Estimated by a model fitted to DFT

The Al–Li complex (Al<sub>La</sub>–Li<sub>i</sub>) in A-La<sub>2</sub>O<sub>3</sub> was studied in estimated HSE06, where its binding energy (neutral pair from neutral constituents, isolated defects minus complex) equals 0.81 eV. Within ML-HSE06, Te on Ge's site next to Zn on Ge's site in diamond-cubic Ge [Fd-3m] is found to have a binding energy (neutral pair from neutral constituents, isolated defects minus complex) of 2.95 eV.